# Properties predicted by machine learning for known or invented materials (not simulated directly)

amorphous Y70La24Ge6 oxide by ML-r2SCAN+rVV10 (remark: a learned potential made the glass) => ΔE_f -3.67 eV per atom
CoRuAlSi (space group F-43m, #216), neutral vacant Si site, under silicon-rich conditions by ML-r2SCAN => defect formation energy 1.33 eV
CaGa₂ (space group I4₁/amd, #141) by ML-r2SCAN => shear elastic modulus 39.7 GPa
Ba2Rh3Ge (space group I-43m) by ML-r2SCAN => plasma energy 2.72 eV